These calculated values have been blurred a little, so none is exact

At the approximate DFT-HSE06 level, Ti on Hf's site next to Zr on Hf's site in HfO2 (space group Pca21) shows a binding energy of the complex (energy released on pairing) for Ti_Hf′′ + Zr_Hf× ⇌ (Ti_Hf-Zr_Hf)′′ of 0.4 eV.
According to approximate DFT-HSE06, a defect pair of P on a lattice site and Ge on a lattice site in Si-I has a binding energy of the complex (energy released on pairing) for EF at the VBM of 0.11 eV.